Fe₂H₈Mg₃Si(0001) slab (P-31m); ML-r²SCAN; IP 3.27 eV
KAgHgSe2 (C2/m), (001) surface; ML-r²SCAN+rVV10; IP 3.62 eV
Ge₃In₄O₁₂(01-1) slab (P-1); ML-r²SCAN; IP 7.25 eV
BiRb(100) slab (P2₁/c); ML-r²SCAN+rVV10; IP 2.47 eV
O₉Si₃SnSr(11-22) slab (P-6c2); ML-r²SCAN; IP 6.20 eV
Fr6CdGeSb4 (P21/m), (101) surface; ML-r²SCAN; IP 2.43 eV
BiLiTe₂(101) slab (P4₁2₁2); ML-r²SCAN+rVV10; IP 5.09 eV
I₄OPY₃(001) slab (I-4m2); ML-r²SCAN; IP 5.61 eV
MgTa2O5 (Pca21), (010) surface; ML-r²SCAN; IP 3.75 eV
As₅H₄(110) slab (I-42m); ML-r²SCAN+rVV10; IP 5.40 eV
Nd₂O₆U(21-1) slab (P2/c); ML-r²SCAN (remark: 4f levels left out); IP 6.21 eV
InNaTe₂(110) slab (I-42d); ML-r²SCAN+rVV10; IP 5.58 eV
N₃NbO₃Tb₂Ti(13-1) slab (Pm); ML-r²SCAN (remark: 4f levels left out); IP 5.16 eV
S₅Tl₂(110) slab (C2/m); ML-r²SCAN; IP 4.76 eV
HgK₄Te₂(101) slab (P4/mmm); ML-r²SCAN+rVV10; IP 3.43 eV
BeO(11-20) slab (R3m); ML-r²SCAN; IP 7.55 eV
BI₆Na₃(010) slab (C2/m); ML-r²SCAN+rVV10; IP 6.19 eV
B₃CaHfLaN₆(101) slab (P-1); ML-r²SCAN+rVV10; IP 4.49 eV
Li3AlAsPO8 (P-3m1), (10-10) surface; ML-r²SCAN; IP 6.59 eV
Cl₅Gd₃Ge₂O₆(131) slab (C2/m); ML-r²SCAN; IP 7.48 eV
ClO₃TiTl(110) slab (C2/m); ML-r²SCAN+rVV10; IP 7.72 eV
F₂O₃Sr₄(0001) slab (R-3m); ML-r²SCAN; IP 5.20 eV
AgCuSe₄Tb₂(001) slab (Cmcm); ML-r²SCAN (remark: 4f levels left out); IP 5.20 eV
CO₄RbY(10-10) slab (P-62m); ML-r²SCAN+rVV10; IP 5.01 eV